Estimated by a model fitted to DFT

ZrSi2(021) (Cmcm) on top of YbHg(110) (Pm-3m)
functional: ML-estimated r2SCAN+rVV10
interface separation energy: 2.11 J/m^2

P6/mmm SrAg5(11-21) on F-43m BeSe(100)
functional: ML-estimated r2SCAN+rVV10
remark: this method failed a lab check: work of separation
interface separation energy: 1.18 J/m^2

Im-3m Cr(110) on P-3m1 Ba3MgNb2O9(01-11)
functional: ML-estimated r2SCAN+rVV10
remark: this method failed a lab check: work of separation
interface separation energy: 2.23 J/m^2

TaSe3(001) (P21/m) on top of ThO2(110) (Fm-3m)
functional: ML-estimated r2SCAN+rVV10
remark: this method failed a lab check: work of separation
interface separation energy: 0.63 J/m^2

P4/mmm NbRu(111) on Cmmm Ta5B6(010)
functional: ML-estimated r2SCAN+rVV10
interface separation energy: 5.92 J/m^2

AlP(110) (F-43m) on top of LaTaO4(100) (P21/c)
functional: ML-estimated r2SCAN+rVV10
interface separation energy: 1.35 J/m^2

P63/mmc Ta4AlC3(0001) on P4/mmm MnPt(101)
functional: ML-estimated r2SCAN+rVV10
interface separation energy: 4.37 J/m^2

LiGa(111) (Fd-3m) on top of Tc(0001) (P63/mmc)
functional: ML-estimated r2SCAN+rVV10
interface separation energy: 2.16 J/m^2

PtO2(100) (Pnnm) on top of ZnSnP2(110) (I-42d)
functional: ML-estimated r2SCAN+rVV10
interface separation energy: 2.71 J/m^2

Ti(10-10) (P63/mmc) on top of FeAl3Si2(110) (Pbcn)
functional: ML-estimated r2SCAN+rVV10
interface separation energy: 3.97 J/m^2

W5Si3(101) (I4/mcm) on top of Nb(110) (Im-3m)
functional: ML-estimated r2SCAN+rVV10
interface separation energy: 4.54 J/m^2

Pd(100) (Fm-3m) on top of ErSb(100) (Fm-3m)
functional: ML-estimated r2SCAN+rVV10
interface separation energy: 3 J/m^2